Surrogate-model predictions:

ML-r²SCAN+U predicts that Sr2NbMnO6 in P-1 has a ∂Eg/∂p of -25 meV/GPa. ML-r2SCAN gives BaCu(SiO3)F2 in P6_3/m a ∂Eg/∂p of -2 meV/GPa. ML-r²SCAN+rVV10 predicts that C14H10HgN6O2 in C2/c has a ∂Eg/∂p of -101 meV/GPa. ML-r2SCAN gives Sr2GeS3 in Immm a ∂Eg/∂p of -16 meV/GPa.